Output of a DFT surrogate for known or invented materials (not simulated directly)

rhombohedral SrMg₅Ag₅Pd₃ (space group R3̄m, No. 166) / ML-r²SCAN / shear modulus: 25.1 GPa
SrTi4Co2Cu6B2Pt2 (space group Fddd) / ML-PBEsol / energy of formation: -0.42 eV/atom
Mg₀.₁₂₅Zn₀.₈₇₅O/Al₀.₈₇₅Ga₀.₁₂₅N heterojunction (substrate: GaN(0001)) / ML-HSE06 + SOC (remark: this method failed a lab check) / electron barrier from the first layer into the second: 1.33 eV
amorphous Ni–Ga–Zr alloy (72 at.% Ni, 16 at.% Ga and 12 at.% Zr) / ML-r²SCAN (remark: a learned potential made the glass) / formation energy: -0.26 eV/atom